Surrogate-model predictions

Crystal & Method & Remark & Ideal work of separation [J m⁻²] \\
\hline
hexagonal YbSi$_{2}$(11$\bar{2}$0) deposited on orthorhombic ScSi(010) & ML-predicted r2SCAN+rVV10 & - & 2 \\
cubic HoRh(100) deposited on cubic ZrIr$_{3}$(110) & ML-predicted r2SCAN+rVV10 & - & 4.9 \\
Fd-3m Si(111) on P63/mmc MgMoN2(0001) & ML-predicted r2SCAN+rVV10 & - & 2.1 \\
Pnma ThS2(100) on P4/nmm SmSF(001) & ML-predicted r2SCAN+rVV10 & - & 0.8 \\
cubic Au(111) deposited on tetragonal V$_{8}$N(100) & ML-predicted r2SCAN+rVV10 & - & 4.2 \\
tetragonal InGaP$_{2}$(001) [zincblende (100)] deposited on cubic PbTiO$_{3}$(100) & ML-predicted r2SCAN+rVV10 & - & 1.3 \\
tetragonal CuAl$_{2}$(101) deposited on orthorhombic BiCuS$_{2}$(001) & ML-predicted r2SCAN+rVV10 & this method failed a lab check: work of separation & 1.3 \\
P42/mnm MoO2(100) on Fm-3m LiF(100) & ML-predicted r2SCAN+rVV10 & this method failed a lab check: work of separation & 0.2 \\
C2/m Ni3Sn4(001) on P6/mmm YCu5(11-21) & ML-predicted r2SCAN+rVV10 & - & 2.6 \\
cubic HoRh(100) deposited on tetragonal ZrS(001) & ML-predicted r2SCAN+rVV10 & - & 2 \\
Ce(001)/W$_{2}$C(111) interface & ML-predicted r2SCAN+rVV10 & this method has passed no lab check, and failed one on pairs that react & 3.7 \\
orthorhombic MgGeN$_{2}$(100) deposited on monoclinic TiS$_{3}$(001) & ML-predicted r2SCAN+rVV10 & - & 0.6 \\
P41212 Ti5Si4(101) on P213 RhSi(100) & ML-predicted r2SCAN+rVV10 & - & 3.2 \\
cubic TaC(100) deposited on cubic KCl(100) & ML-predicted r2SCAN+rVV10 & this method failed a lab check: work of separation & 0.5 \\
hexagonal Hf$_{3}$Al$_{3}$C$_{5}$(0001) deposited on cubic Ti$_{3}$AlN(110) & ML-predicted r2SCAN+rVV10 & - & 3.5 \\
tetragonal MoO$_{2}$(100) deposited on cubic Mo$_{3}$Ge(110) & ML-predicted r2SCAN+rVV10 & - & 3 \\